Estimates for ideal, clean interfaces

ML-r2SCAN+rVV10 gives Fm-3m LaMg3(110) on Pm-3m TaIr3(110) a W_sep of 4.03 J m-2.